Estimated by a model fitted to DFT

- V₃Sb (100) (Pm-3n)/SrSe (100) (Fm-3m) stack: estimated r2SCAN+rVV10 (remark: this method failed a lab check: work of separation) interfacial work of separation 1.01 J/m²
- Cd (10-10) (P6₃/mmc)/PdSi (011) (Pnma) stack: estimated r2SCAN+rVV10 interfacial work of separation 1.81 J/m²